| formula | space group | functional | result |
|---|---|---|---|
| CrGaSiO5 | No. 62 | ML-r2SCAN | electronic dielectric constant 3.55 |
| AuIn2Al4Sc3O15 | No. 12 | ML-r2SCAN | r2SCAN-calculated ε_inf 3.96 |
| WErHoO6 | No. 29 | ML-PBEsol | electronic dielectric constant 4.85 |
| Y2LuNdO6 | No. 31 | ML-r2SCAN | r2SCAN-calculated ε_inf 4.13 |
| ThCuTlSe3 | No. 63 | ML-r2SCAN | r2SCAN-calculated ε_inf 7.77 |
| W4MgCa10O20 | No. 87 | ML-HSE06 | electronic dielectric constant 4.31 |
| Bi2HoO4I | No. 123 | ML-HSE06 | electronic dielectric constant 5.71 |
| NiSrC2 | No. 38 | ML-r2SCAN | electronic dielectric constant 11.0 |
| TlBiW2O8 | P21 | ML-r2SCAN | electronic dielectric constant 5.03 |
| Ta2Ca3O8 | No. 88 | ML-HSE06 | electronic dielectric constant 3.65 |
| ThCr2Si5O15 | C2/m | ML-r2SCAN | r2SCAN-calculated ε_inf 3.29 |
| CuNaPO4 | No. 14 | ML-HSE06 | electronic dielectric constant 2.77 |